# ML estimates for materials that may not exist (not first-principles results)

We ran ML-DFT (r2SCAN) on hexagonal CaLaSc$_8$B$_2$ [P6/mmm, #191] and found that its energy width ΔE of the hyperbolic window is 0.000 eV.